Machine-learning estimates, not calculations

HfO2 (Pca21), nearest-neighbor pair of a Ta_Hf substitution and Mo at a Hf site | estimated HSE06 (remark: shallow levels aren't counted) | position of the -4/-5 level above the VBM: 5.64 eV
B4 ZnO, Li_Zn substitution beside an iron atom occupying a zinc site | estimated HSE06 (remark: shallow levels aren't counted) | ε(+1/0) − E_V: 0.44 eV
diamond, Se on C's site next to interstitial Ni | surrogate HSE06 (remark: shallow levels aren't counted) | 0/-1 ionization level above the VBM: 4.49 eV
rutile GeO2, N_O substitutional defect and a single Ca atom replacing Ge on neighbouring sites | estimated HSE06 (remark: shallow levels aren't counted) | transition level for +3/+2 relative to the VBM: 0.92 eV